Output of a DFT surrogate (not calculations)

ML-GGA-PBEsol run on (213̄0) AlTi₆Sb₂ surface (P6̄2m, No. 189) finished: specific surface energy = 1.81 J m-2
ML-r²SCAN run on Y14CoSi23Ge3 (C2) finished: bulk resistivity at room temperature = 81 μΩ-cm
ML-r²SCAN+rVV10 run on Ba2RhCuSb2 (P-6m2) finished: B0 = 58 GPa
ML-HSE06 run on SiO (Pmna), (010) surface, from the bulk band edges finished: valence band maximum below the vacuum level = 5.66 eV